Surrogate-model predictions

Calculations on Ni2B(112) (CuAl2 type) covered by Au(111) with ML-estimated r2SCAN+rVV10 (remark: this method has passed no lab check, and failed one on pairs that react) yield a work of separation of 3.13 J/m².

With ML-estimated r2SCAN+rVV10, we obtain for R-3m PdCoO2(01-12) with a Pm-3m YAg(110) overlayer a work of separation of 3.23 J/m².

Calculations on Fm-3m Pt(100) with a P42/mnm CrO2(110) overlayer with ML-estimated r2SCAN+rVV10 yield a work of separation of 1.98 J/m².

With ML-estimated r2SCAN+rVV10, we obtain for Fd-3m Ge(111) with a Fm-3m Cu(110) overlayer (remark: this method failed a lab check: work of separation) a work of separation of 2.46 J/m².

With ML-estimated r2SCAN+rVV10, we obtain for P-3m1 MgO2H2(0001) on Fm-3m NaCl(100) a work of separation of 0.28 J/m².

Calculations on Pnma Ru2Si(010) on P63/mmc LiO(0001) with ML-estimated r2SCAN+rVV10 (remark: this method failed a lab check: work of separation) yield a work of separation of 1.06 J/m².

With ML-estimated r2SCAN+rVV10, we obtain for Im-3m Fe(110) with a P63/mmc Ti2GaC(0001) overlayer a work of separation of 4.9 J/m².

Calculations on Pnma BaCO3(100) with a P6/mmm La10Si8O3(10-10) overlayer with ML-estimated r2SCAN+rVV10 (remark: this method failed a lab check: work of separation) yield a work of separation of 0.86 J/m².

Calculations on Pnma NdGaO3(110) with a R-3m Bi2Se3(0001) overlayer with ML-estimated r2SCAN+rVV10 yield a work of separation of 0.39 J/m².

With ML-estimated r2SCAN+rVV10, we obtain for R-3m Bi2Te2S(0001) with a P63/mmc NiAs(10-10) overlayer (remark: this method failed a lab check: work of separation) a work of separation of 0.33 J/m².

With ML-estimated r2SCAN+rVV10, we obtain for P63/mmc Ru2B3(10-10) with a Pnma Nb2C(100) overlayer a work of separation of 3.98 J/m².

Calculations on Fm-3m Ag(110) on R-3m Ba2NF(10-14) with ML-estimated r2SCAN+rVV10 (remark: this method failed a lab check: work of separation) yield a work of separation of 1.14 J/m².

With ML-estimated r2SCAN+rVV10, we obtain for V-ended SrVO3(001) (cubic perovskite type) covered by Rh(111) (remark: this method has passed no lab check, and failed one on pairs that react) a work of separation of 1.85 J/m².

With ML-estimated r2SCAN+rVV10, we obtain for Pnma NiSi(001) with a P4/mbm Hf3Si2(100) overlayer a work of separation of 3.71 J/m².

With ML-estimated r2SCAN+rVV10, we obtain for F-43m CuBr(110) with an I41md NbP(001) overlayer (remark: this method failed a lab check: work of separation) a work of separation of 2.14 J/m².

Calculations on Fm-3m InTe(111) with a Pm-3m MgPd(111) overlayer with ML-estimated r2SCAN+rVV10 yield a work of separation of 2.35 J/m².